# Machine-learning estimates for materials that may not exist (not calculations)

| Compound | Space group | Theory | Refractive index n (λ → ∞) |
|---|---|---|---|
| Ca1 Ce2 Se4 | I-42d, no. 122 | ML-r2SCAN+rVV10 shifted to the HSE06 gap | 2.53 |